Surrogate-model predictions

compound, functional, remark, work of separation [J/m²]
TbZn (110) [Pm-3m] grown on LaSn3 (110) [Pm-3m], estimated r2SCAN+rVV10, -, 1.97
HfSi (210) [Pnma] grown on InS (010) [Pnnm], estimated r2SCAN+rVV10, this method failed a lab check: work of separation, 1.61
HoMg (110) [Pm-3m] grown on HfSe3 (001) [P21/m], estimated r2SCAN+rVV10, this method failed a lab check: work of separation, 2.51
Pt2B (0001) [P63/mmc] grown on TbZn (110) [Pm-3m], estimated r2SCAN+rVV10, -, 3.72
P-3m1 HfSe2(0001) on R-3 MgPSe3(0001), estimated r2SCAN+rVV10, -, 0.28
YAg (110) [Pm-3m] grown on Nb3Si (100) [P42/n], estimated r2SCAN+rVV10, -, 2.76
TiN (100) [Fm-3m] grown on Ti2AlC (0001) [P63/mmc], estimated r2SCAN+rVV10, -, 3.05
CsCl (100) [Pm-3m] grown on ThCl4 (001) [I41/amd], estimated r2SCAN+rVV10, -, 0.5
Pm-3n Mo3Ge(100) on Fm-3m AcH2(111), estimated r2SCAN+rVV10, -, 2.19
ZnWO4 (110) [P2/c] grown on CuInSe2 (101) [I-42d], estimated r2SCAN+rVV10, -, 0.7
HoS (100) [Fm-3m] grown on HfW2 (100) [Fd-3m], estimated r2SCAN+rVV10, -, 2.74
Ta (100) [Im-3m] grown on FeB (110) [Pnma], estimated r2SCAN+rVV10, -, 4.91
Bi2Ir2O7 (111) [Fd-3m] grown on RbN3 (100) [I4/mcm], estimated r2SCAN+rVV10, this method failed a lab check: work of separation, 0.63
Ti3Al (0001) [P63/mmc] grown on Ba3P2O8 (0001) [R-3m], estimated r2SCAN+rVV10, this method failed a lab check: work of separation, 0.81
ThO2 (110) [Fm-3m] grown on InSb (110) [F-43m], estimated r2SCAN+rVV10, -, 0.45
F-43m AlP(110) on Pnma LaGaO3(001), estimated r2SCAN+rVV10, -, 2.07